Estimates, from a fitted model

compound | ML-estimated coefficient of thermal expansion [10⁻⁶/K]
CrCoNiNb | 11
Ga$_{6}$Cl | 17
Ir0.67Sb0.06S1.94 | 8
TiGa$_{0.047}$C$_{0.893}$ | 9
Y$_{4}$Au$_{2}$O$_{9}$ | 9
N0.9O0.1 | 31
FeSeO | 12
orthorhombic AuGe (Pnma) | 16